Surrogate-model predictions

Compound  System  Functional  Binding energy (positive if they attract) (Re_Hf(-2) + F_i(-1) → Re_Hf–F_i(-3)) [eV]
monoclinic HfO2  substitutional Re on the Hf sublattice paired with a F atom at an interstitial site  ML-estimated HSE06  -0.22